Estimates, from a fitted model

For each compound: ML-estimated elastic constant C12 [GPa]; ML-estimated formation enthalpy per atom [eV/atom]; ML-estimated average atomic volume [Å³ per atom]; ML-estimated Young's modulus [GPa]
TbMg4: 25.6 -0.08 25.0 52
Yb2MgAu4: 58 -0.74 20.3 77
MgAu2O4: 88 -1.01 11.70 162
Na2BaTa2CoO8: 88 -2.73 12.80 153
Nb0.11Mo0.89: 158 -0.06 15.73 324
S0.75O0.25: 5.8 -0.39 22.3 17.8
Ni0.98W0.02: 158 0.00 11.00 221
SiC2W5: 235 -0.10 12.42 371
Ti0.78Ni1.22: 145 -0.39 12.86 132
HoNb2B2C: 112 -0.71 12.82 300
MoC: 225 -0.19 10.25 546
LaB2: 50 -0.55 14.05 237
Ir0.98Rh0.02: 248 0.02 14.14 522
MgHo2Te4: 31.2 -1.42 33.4 45.0
MnFeO2: 117 -1.73 10.83 134
AlAs0.5P0.5: 60 -0.71 21.5 115
Ca4Mg3Zr6O19: 97 -3.59 12.06 225
Pd0.99Au0.01: 172 -0.02 14.91 130
Ta0.32W0.68: 197 -0.06 16.72 310
Sr3Mg10Se11S2: 34.0 -1.74 23.0 84
MnGe0.06Si1.94 (P6422): 63 -0.27 12.33 298
CsYSe2: 20.5 -2.01 32.1 58
GeC: 114 0.12 11.92 368
Rb0.96K0.04CdF3: 36.9 -2.68 16.93 64
Fe0.48Co0.52: 148 -0.14 11.62 224
Hf0.6Y0.4O1.909: 103 -3.88 12.57 245
CsYF4: 23.5 -3.98 18.49 49.9
Li0.2Mg0.8: 20.1 -0.04 22.4 43.0
ZrNbNi: 113 -0.28 17.10 134
Mo3Bi7: 46.1 0.13 25.5 67
Er2O2Te: 54 -3.22 18.74 105
Fe2.925Ca0.081Cu0.0007Mg0.0683Al1.9Si3O12: 111 -2.76 9.57 235